Learned estimates of DFT results (not calculations)

With ML-DFT-r2SCAN, we obtain for melt-quenched amorphous Y–Mg–Si–Ti–O (18.6 at.% Y, 9.5 at.% Mg, 9.1 at.% Si, 2.4 at.% Ti and 60.4 at.% O) (remark: a learned potential made the glass) a formation energy E_f of -3.4 eV per atom. With ML-DFT-r2SCAN, we obtain for a neutral Ta vacancy in Bi4CuP2SnTa2Tm2 (space group P3m1) (Ta-rich limit) an E_f of 1.9 eV. Calculations on amorphous Sc49Sb37Mg14 oxide with ML-DFT-r2SCAN (remark: a learned potential made the glass) yield an estimated energy gap including band tails of 3.3 eV. Calculations on C4H12Th2O10P2V2 (space group P21/c) with ML-r²SCAN+U+rVV10 yield a heat of formation of -1.6 eV per atom.